Surrogate-model predictions for known or invented materials:

We ran ML-r2SCAN+rVV10 on 1L Bi2Te3 contacted by TaN(110) and found that its unrelaxed interfacial cleavage energy is 2.73 J/m².
When monolayer HfS2 on Pb(110) is calculated with ML-r2SCAN+rVV10, the unrelaxed interfacial cleavage energy is 0.48 J/m².
When 1L GeS contacted by Al(111) is calculated with ML-r2SCAN+rVV10, the unrelaxed interfacial cleavage energy is 0.58 J/m².
We ran ML-r2SCAN+rVV10 on 1L Bi2Te3 contacted by TaC(100) and found that its unrelaxed interfacial cleavage energy is 0.67 J/m².
When 1L Bi2Se3 contacted by Sn(100) is calculated with ML-r2SCAN+rVV10, the unrelaxed interfacial cleavage energy is 0.40 J/m².
When 1L MoS2 contacted by W(100) is calculated with ML-r2SCAN+rVV10, the unrelaxed interfacial cleavage energy is 2.83 J/m².
We ran ML-r2SCAN+rVV10 on 1L HfSe2 contacted by In(001) and found that its unrelaxed interfacial cleavage energy is 0.43 J/m².
When monolayer BiOCl on PtTe is calculated with ML-r2SCAN+rVV10, the unrelaxed interfacial cleavage energy is 0.23 J/m².
We ran ML-r2SCAN+rVV10 on 1L SnS2 contacted by AuIn2(111) and found that its unrelaxed interfacial cleavage energy is 0.64 J/m².
When monolayer h-BN on Ni(111) is calculated with ML-r2SCAN+rVV10, the unrelaxed interfacial cleavage energy is 0.79 J/m².
We ran ML-r2SCAN+rVV10 on 1L Bi2Se3 contacted by 1T-TaS2 and found that its unrelaxed interfacial cleavage energy is 0.27 J/m².
We ran ML-r2SCAN+rVV10 on 1L h-BN contacted by Sc(10-10) and found that its unrelaxed interfacial cleavage energy is 1.22 J/m².
When 1L Sb2Te3 contacted by Rh(100) is calculated with ML-r2SCAN+rVV10, the unrelaxed interfacial cleavage energy is 3.07 J/m².
When monolayer BiOBr on PtTe2 is calculated with ML-r2SCAN+rVV10, the unrelaxed interfacial cleavage energy is 0.22 J/m².
When 1L HfSe2 contacted by Sc(10-10) is calculated with ML-r2SCAN+rVV10, the unrelaxed interfacial cleavage energy is 2.23 J/m².
We ran ML-r2SCAN+rVV10 on 1L ZrS2 contacted by Tl(0001) and found that its unrelaxed interfacial cleavage energy is 0.64 J/m².
When 1L PbI2 contacted by NiSi2(111) is calculated with ML-r2SCAN+rVV10, the unrelaxed interfacial cleavage energy is 0.24 J/m².
When monolayer SnS on NbN(100) is calculated with ML-r2SCAN+rVV10, the unrelaxed interfacial cleavage energy is 1.60 J/m².
We ran ML-r2SCAN+rVV10 on 1L ZrNCl contacted by Pd(110) and found that its unrelaxed interfacial cleavage energy is 0.65 J/m².
We ran ML-r2SCAN+rVV10 on 1L PbI2 contacted by PdTe2 and found that its unrelaxed interfacial cleavage energy is 0.20 J/m².
When monolayer Bi2Se3 on ZrSiSe is calculated with ML-r2SCAN+rVV10, the unrelaxed interfacial cleavage energy is 0.29 J/m².
We ran ML-r2SCAN+rVV10 on monolayer GaS on Fe(110) and found that its unrelaxed interfacial cleavage energy is 1.14 J/m².
When monolayer arsenene on Au(110) is calculated with ML-r2SCAN+rVV10, the unrelaxed interfacial cleavage energy is 1.00 J/m².
When monolayer SnS2 on Cd(0001) is calculated with ML-r2SCAN+rVV10, the unrelaxed interfacial cleavage energy is 0.55 J/m².
We ran ML-r2SCAN+rVV10 on 1L ZrS3 contacted by Ag(111) and found that its unrelaxed interfacial cleavage energy is 0.69 J/m².
When monolayer PtTe2 on Cd(10-10) is calculated with ML-r2SCAN+rVV10, the unrelaxed interfacial cleavage energy is 0.52 J/m².
When 1L PdSe2 contacted by Ni(100) is calculated with ML-r2SCAN+rVV10, the unrelaxed interfacial cleavage energy is 3.41 J/m².
When 1L BiOCl contacted by Al(100) is calculated with ML-r2SCAN+rVV10, the unrelaxed interfacial cleavage energy is 0.23 J/m².
When monolayer SnO on CuZn(110) is calculated with ML-r2SCAN+rVV10, the unrelaxed interfacial cleavage energy is 0.91 J/m².
We ran ML-r2SCAN+rVV10 on 1L ZrNCl contacted by Sn(101) and found that its unrelaxed interfacial cleavage energy is 0.26 J/m².
We ran ML-r2SCAN+rVV10 on 1L PdS2 contacted by W(110) and found that its unrelaxed interfacial cleavage energy is 4.94 J/m².
We ran ML-r2SCAN+rVV10 on 1L SnS contacted by Ta2Se and found that its unrelaxed interfacial cleavage energy is 0.34 J/m².